Source of all values: a machine-learned model estimating the named method's output, not calculations or measurements. Some random noise has been added.

With the ML-predicted DFT-HSE06 functional, the binding energy (positive if they attract) (between neutral defects) for Ge-site In neighboring a Ni interstitial defect in zinc blende GeSi (an ordered alloy) works out to 0.9 eV.
For reference, the ML-predicted DFT-HSE06 binding energy (positive if they attract) (between neutral defects) for the C(i)–La(Ge) complex in zinc blende Si0.5Ge0.5 (an ordered alloy) is 2.5 eV.
If you need the complex binding energy for neutral pair from neutral constituents (energy cost of separating the pair) for the B_Ge-Hf_Si complex in zinc-blende SiGe (an ordered alloy), ML-predicted DFT-HSE06 gives 0.8 eV.
We report the ML-predicted DFT-HSE06 total cluster binding energy for a vacancy decorated with two Se and two Bi on adjacent substitutional sites in α-germanium (remark: all defects neutral) as 7.5 eV.
According to ML-predicted DFT-HSE06, the association energy for neutral defects (positive if bound) for the Au-Ta pair (Au_i–Ta_i) in zincblende SiGe (F-43m, chemically ordered alloy) equals about 0.7 eV.
For reference, the ML-predicted DFT-HSE06 binding energy (energy cost of separating the pair) for neutral defects for Fe on Ge's site next to N on Ge's site in diamond-cubic Ge (Fd-3m) is about 1.61 eV.
For reference, the ML-predicted DFT-HSE06 full dissociation energy (cost of separating the cluster into a vacancy and individual dopants, all neutral) for a monovacancy with four S substituted in its first shell in diamond cubic silicon (No. 227) is 11.0 eV.
Result for a complex of a bismuth-for-germanium substitution and a platinum-for-germanium substitution in zinc-blende Si₀.₅Ge₀.₅ (an ordered alloy), ML-predicted DFT-HSE06 level, binding energy Eb for neutral defects (energy cost of separating the pair): about 1.0 eV.
For a single Bi2InV defect in diamond cubic Si (Fd-3m), we find the ML-predicted DFT-HSE06 total association energy (energy released when the vacancy and all dopants come together, all species neutral) to be 5.12 eV.
For the binding energy of the complex (neutral defects, > 0 is attractive) of an O interstitial defect next to a N interstitial defect in silicon, ML-predicted DFT-HSE06 yields 0.6 eV.
The ML-predicted DFT-HSE06 result for the association energy for neutral pair from neutral constituents (energy released on pairing) of an O–Y defect pair (O_i–Y_Si) in Si-I is 1.3 eV.
The value we adopt for the ML-predicted DFT-HSE06 interstitial binding energy (relative to the existing neutral cluster and a distant neutral interstitial, positive if bound) of a vacancy decorated with three As on adjacent substitutional sites in diamond cubic silicon (Fd-3m, #227) with the iron interstitial attached is 2.97 eV.
The predicted binding energy of the complex for neutral pair from neutral constituents (isolated defects minus complex) for the (B(Si) + Hf(i)) complex in zinc-blende Si0.5Ge0.5 (ordered alloy), using ML-predicted DFT-HSE06, is about 1.5 eV.
The value we adopt for the ML-predicted DFT-HSE06 full dissociation energy (cost of separating the cluster into a vacancy and individual dopants, all neutral) of the Be2V complex in diamond cubic silicon is about 3.2 eV.
At the ML-predicted DFT-HSE06 level, the interstitial binding energy (relative to the existing neutral cluster and a distant neutral interstitial, positive if bound) for a cluster of three Sn substituted next to a vacancy in diamond cubic Si (Fd-3m) after capturing aluminum at an interstitial site is about 3.3 eV.
Next is a pair made of a Cr atom occupying a Ge lattice site and a Zn atom occupying a Ge lattice site in zinc-blende SiGe (ordered alloy phase), where ML-predicted DFT-HSE06 puts the binding energy (positive if they attract) (between neutral defects) at 0.47 eV.
